Fm-3m ZrB12(110)/Fm-3m Co2MnSi(111) stack
functional: ML-r2SCAN+rVV10
remark: this method failed a lab check
interfacial work of separation: 5.18 J m-2

amorphous Si26In7Te67
functional: ML-r2SCAN with HSE06's shift
remark: a learned potential made the glass; this method failed a lab check
predicted band gap energy by the Tauc method: 1.11 eV

film of CrB on β-Ga2O3(001)
functional: ML-r2SCAN with HSE06 band edges
remark: this method failed a lab check
φBn: 0.41 eV

GeMnO4 in Pmn2_1, #31
functional: ML-r2SCAN, quasi-harmonic to first order
average linear CTE at room temperature (r2SCAN): 5.1 ppm/°C